Approximate values from a learned model for known or invented materials (not calculations):

ML-HSE06 + SOC run on Cd0.25Mg0.75S0.375Se0.3125Te0.3125/Hg0.1875Cd0.125Mg0.6875Se on InP0.9375Sb0.0625(001) (remark: this method failed a lab check) finished: barrier height for holes going from Cd0.25Mg0.75S0.375Se0.3125Te0.3125 to Hg0.1875Cd0.125Mg0.6875Se = 0.39 eV
ML-HSE06 + SOC run on InxAl1−xP (x = 0.3125)/In0.0625Al0.875Ga0.0625As heterostructure on a (110) GaAs substrate (remark: this method failed a lab check) finished: barrier height for holes going from In0.3125Al0.6875P to In0.0625Al0.875Ga0.0625As = -0.38 eV